Estimated by a model fitted to DFT

## ZrC(100)/Ta$_4$N$_5$(001) interface
ML-r2SCAN+rVV10 results
W$_{sep}$: 2.53 J m⁻²

## P4/mmm Ba2Nb5O9(001) on I-42d CdSnAs2(100)
ML-r2SCAN+rVV10 results
remark: this method failed a lab check: work of separation
W$_{sep}$: 0.77 J m⁻²

## AgMg(110) coating on OsO$_2$(101)
ML-r2SCAN+rVV10 results
remark: this method has passed no lab check, and failed one on pairs that react
W$_{sep}$: 2.16 J m⁻²

## Fm-3m Pt(111) on Pnma Ni2Ge(001)
ML-r2SCAN+rVV10 results
W$_{sep}$: 4.15 J m⁻²